MgAuAs (magnesium gold arsenide) (F-43m); ML-DFT-r2SCAN; estimated E$_{gap}$: 0.00 eV
MgNi$_{3}$Si$_{2}$ (magnesium nickel silicide) (P-3); ML-DFT-r2SCAN; estimated E$_{gap}$: 0.00 eV